Estimates, from a fitted model

Each compound, then its ML-estimated thermal conductivity [W m⁻¹ K⁻¹]
Ca9.98Ni0.02O25P6 (P-6) is 2.95
Co2.85Ni0.15O4 is 9.0
H3PbC8S4 is 2.34
Sb4Ge3 is 7.0
Yb2Sn2O is 7.9
Zr0.04Ta0.96C0.994 is 46.8
Ba0.4Zn0.6S is 1.20
CaBe2BO3F3 (P63) is 3.54